Estimates for ideal, clean interfaces

ML-estimated r²SCAN+rVV10 gives R-3m Ca2PI(10-14) on F-43m InAs(110) an interfacial work of separation of 0.7 J/m2.
ML-estimated r²SCAN+rVV10 gives a tetragonal Mo₃B₂(110)/rhombohedral KHoS₂(10-14) stack (remark: this method failed a lab check: work of separation) an interfacial work of separation of 1.8 J/m2.
ML-estimated r²SCAN+rVV10 predicts that P4/mmm CoPt(100) on F-43m CdS(111)B (remark: this method failed a lab check: work of separation) has an interfacial work of separation of 2.1 J/m2.
ML-estimated r²SCAN+rVV10 predicts that an orthorhombic W₂C(010)/SnSe(100) [Pnma] stack (remark: this method failed a lab check: work of separation) has an interfacial work of separation of 2.1 J/m2.